Machine-learning estimates, not calculations

- AlSb(110) [F-43m]/Ba2BiSbO6(10-14) [R-3] interface: surrogate r²SCAN+rVV10 work of separation per unit area 1.14 J m⁻²
- Sr(0001) [P6_3/mmc]/V6Si5(011) [Ibam] interface: surrogate r²SCAN+rVV10 work of separation per unit area 1.84 J m⁻²
- Sc2Te3(001) [Fddd]/KYS2(10-14) [R-3m] interface: surrogate r²SCAN+rVV10 work of separation per unit area 0.46 J m⁻²
- SrPd2(110) [Fd-3m]/Co2MnSi(110) [Fm-3m] interface: surrogate r²SCAN+rVV10 work of separation per unit area 2.98 J m⁻²
- LaGa2(10-11) [P6/mmm]/AlO2H(100) [Pnma] interface: surrogate r²SCAN+rVV10 (remark: this method failed a lab check: work of separation) work of separation per unit area 0.51 J m⁻²
- HoTe(100) [Fm-3m]/Mo5Si3(100) [I4/mcm] interface: surrogate r²SCAN+rVV10 work of separation per unit area 2.23 J m⁻²
- Ta2B(211) [I4/mcm]/TiRu(111) [Pm-3m] interface: surrogate r²SCAN+rVV10 work of separation per unit area 4.81 J m⁻²
- R-3c CaCO3(10-14) on Pnma LaBO3(100): surrogate r²SCAN+rVV10 work of separation per unit area 1.24 J m⁻²
- Mo5Si3(110) [I4/mcm]/KI(100) [Fm-3m] interface: surrogate r²SCAN+rVV10 (remark: this method failed a lab check: work of separation) work of separation per unit area 0.51 J m⁻²
- PaN(111) [Fm-3m]/K2SiF6(111) [Fm-3m] interface: surrogate r²SCAN+rVV10 (remark: this method failed a lab check: work of separation) work of separation per unit area 0.28 J m⁻²
- Sr(0001) [P6_3/mmc]/AuSn(10-10) [P6_3/mmc] interface: surrogate r²SCAN+rVV10 work of separation per unit area 1.81 J m⁻²
- AgYTe2(100) [P-42_1m]/CaWO4(112) [I4_1/a] interface: surrogate r²SCAN+rVV10 work of separation per unit area 0.78 J m⁻²
- C(110) (diamond type) with a Cu3Au(111) overlayer: surrogate r²SCAN+rVV10 (remark: this method failed its lab check) interface separation energy 2.67 J m⁻²
- Co(100) [Fm-3m]/AlSb(110) [F-43m] interface: surrogate r²SCAN+rVV10 (remark: this method failed a lab check: work of separation) work of separation per unit area 2.2 J m⁻²
- FeSe2(101) [Pnnm]/NaBr(100) [Fm-3m] interface: surrogate r²SCAN+rVV10 work of separation per unit area 0.45 J m⁻²
- Zr2Ni(101) [I4/mcm]/YbPd(111) [Pm-3m] interface: surrogate r²SCAN+rVV10 work of separation per unit area 3.21 J m⁻²